Machine-learning estimates for possibly hypothetical materials (not first-principles results)

Calculations on amorphous Si0.57Hf0.43O0.8N0.8 with ML-r2SCAN meta-GGA (remark: a learned potential made the glass) yield a static dielectric constant of 12.8.
With ML-r2SCAN+rVV10, we obtain for TlIn5Se8 (C2/m) a modulus of rigidity of 16.8 GPa.
Calculations on monoclinic Cs2CdInH7 (Pm, #6) with ML-HSE06 hybrid DFT yield an estimated VBM–CBM gap of 3.99 eV.
With ML-r2SCAN meta-GGA, we obtain for a film of crystalline AgHf on ZrO2, with 4.5 O/nm² at the interface (remark: a learned potential made the glass) an unrelaxed W_sep of 4.08 J m-2.
Calculations on hexagonal BaNiCa (P63/mmc, #194) with ML-r2SCAN, from the Fermi surface yield an average plasma frequency ωp of 2.29 eV.
Calculations on Ga and Pd on each other's sites in CaPdGa3 (Cmcm) (charge: 0) with ML-r2SCAN meta-GGA yield an antisite pair formation energy (nearby sites) of 0.60 eV.
With ML-r2SCAN+rVV10, we obtain for amorphous Al0.49Hf0.33W0.12Si0.06O1.74N0.09 (remark: a learned potential made the glass) a modulus of elasticity in tension of 126 GPa.
Calculations on the tetragonal TiZn2Ge (001) surface (P4/mmm, #123) with ML-r2SCAN meta-GGA yield an Ead of N using r²SCAN of -0.85 eV.
Calculations on the (112) surface of Ba3Mg2As2H4 (I4/mmm) with ML-r2SCAN meta-GGA yield a surface energy per unit area of 0.58 J m-2.
Calculations on the monoclinic Ba11In8Bi14 (101) surface (C2/m, #12) with ML-r2SCAN meta-GGA yield a surface energy per unit area of 0.41 J m-2.
With ML-r2SCAN+rVV10, we obtain for Cu3TeRuBr2O6 (P-1) an effective hole mass of 3.15 m0.
Calculations on the monoclinic K3AsTe3 (11-1) surface (P21/c, #14) with ML-r2SCAN+rVV10 yield a surface energy per unit area of 0.26 J m-2.
With ML-r2SCAN meta-GGA, we obtain for orthorhombic K2LiCrAs2 (Ibam, #72) (remark: without LO-TO splitting) a highest Γ-point phonon frequency of 333 cm-1.
Calculations on orthorhombic K2AsF5 (Cmcm, #63) with ML-r2SCAN meta-GGA yield an effective hole mass of 10.9 m0.
With ML-r2SCAN+rVV10, we obtain for monolayer GeS on Cu(110) an unrelaxed work of adhesion of 1.72 J m-2.
Calculations on GaPO4 (0001) covered by MgBr2 (0001) with ML-r2SCAN+rVV10 (remark: this method failed a lab check) yield a separation work of 0.31 J m-2.